Surrogate-model predictions

| compound | method | remark | work of separation [J/m^2] |
|---|---|---|---|
| α-Ga(111) grown on tetragonal barium ditelluride (100) | estimated r2SCAN+rVV10 | this method failed a lab check: work of separation | 0.8 |
| tetragonal MnPd(110) grown on c-BN(110) | estimated r2SCAN+rVV10 | this method failed a lab check: work of separation | 1.87 |
| Pnma Sr2Si(010) on R-3 Y6WO12(10-11) | estimated r2SCAN+rVV10 | - | 1.73 |
| bcc tungsten(110) grown on orthorhombic nickel germanide (101) | estimated r2SCAN+rVV10 | - | 4.37 |
| rhombohedral Pd₂₀Te₇(011̄2) grown on PbFCl-type NdSF(001) | estimated r2SCAN+rVV10 | this method failed a lab check: work of separation | 1.01 |
| cubic rubidium sulfide (111) grown on rhombohedral strontium cyanamide (011̄2) | estimated r2SCAN+rVV10 | - | 0.27 |
| rhombohedral Ba₂BiSbO₆(011̄2) grown on tetragonal silver gallium selenide (101) | estimated r2SCAN+rVV10 | - | 0.86 |
| cubic TiW(111) [bcc (111)] grown on fcc gold(100) | estimated r2SCAN+rVV10 | - | 3.92 |
| hexagonal copper scandium oxide (112̄2) grown on tetragonal Ga₂AsP(100) [zincblende (110)] | estimated r2SCAN+rVV10 | - | 1.18 |
| cubic FeNi₃(100) grown on hexagonal rhenium(101̄1) | estimated r2SCAN+rVV10 | - | 5.98 |
| rock-salt thorium monoselenide (100) grown on CrB-type tantalum monoboride (001) | estimated r2SCAN+rVV10 | - | 3.05 |
| body-centered tetragonal indium(110) grown on tetragonal InGaAs₂(100) [zincblende (110)] | estimated r2SCAN+rVV10 | this method failed a lab check: work of separation | 0.85 |
| P21/m ZrTe3(10-1) on I41md TaP(001) | estimated r2SCAN+rVV10 | - | 2.66 |
| orthorhombic ditungsten carbide (111) grown on β′-TaRu(101) | estimated r2SCAN+rVV10 | - | 4.71 |
| Fm-3m HfC(100) on P42/nmc HfO2(001) | estimated r2SCAN+rVV10 | this method failed a lab check: work of separation | 1.86 |
| Pnma PdGe(011) on Pnma Nb2C(011) | estimated r2SCAN+rVV10 | - | 2.65 |
| fluorite calcium fluoride (111) grown on monoclinic PbTi₃O₇(001) | estimated r2SCAN+rVV10 | - | 1.13 |
| rhombohedral LiRhO₂(101̄4) grown on tetragonal silver indium sulfide (101) | estimated r2SCAN+rVV10 | - | 1.11 |
| cubic LaPt₂(111) grown on C15 YRh₂(111) | estimated r2SCAN+rVV10 | - | 3.93 |
| rhombohedral RbSmO₂(0001) grown on tetragonal hafnium oxide (101) | estimated r2SCAN+rVV10 | - | 0.42 |
| tetragonal Y₂BiO₂(101) grown on tetragonal tin(110) | estimated r2SCAN+rVV10 | - | 1 |
| β-ThCl₄(001) grown on rhombohedral copper gallium oxide (011̄2) | estimated r2SCAN+rVV10 | - | 0.64 |
| tetragonal calcium peroxide (001) grown on cubic ceria(110) | estimated r2SCAN+rVV10 | - | 0.83 |
| P63/mmc Ti(0001) on Cmcm Sr2Ta2O7(010) | estimated r2SCAN+rVV10 | this method failed a lab check: work of separation | 2.16 |
| fluorite thorium dioxide (111) grown on hexagonal molybdenum diselenide (0001) | estimated r2SCAN+rVV10 | - | 0.37 |
| I4/mcm Cr5B3(112) on I4/mmm Ba2PbO4(112) | estimated r2SCAN+rVV10 | this method failed a lab check: work of separation | 3.53 |
| tetragonal tin(100) grown on tetragonal BaHfN₂(001) | estimated r2SCAN+rVV10 | this method failed a lab check: work of separation | 0.79 |
| A15 trichromium silicide (100) grown on hexagonal iron monostannide (0001) | estimated r2SCAN+rVV10 | - | 4.39 |
| tetragonal molybdenum disilicide (001) grown on trirutile magnesium tantalate (100) | estimated r2SCAN+rVV10 | this method failed a lab check: work of separation | 1.38 |
| PbFCl-type neodymium oxychloride (001) grown on cubic ceria(111) | estimated r2SCAN+rVV10 | - | 0.41 |
| titanium dioxide (100) (P4₂/mnm) grown on rhombohedral LiRhO₂(101̄4) | estimated r2SCAN+rVV10 | - | 1.11 |
| R-3m Bi(01-12) on Pm-3m ScAl3(111) | estimated r2SCAN+rVV10 | - | 1.35 |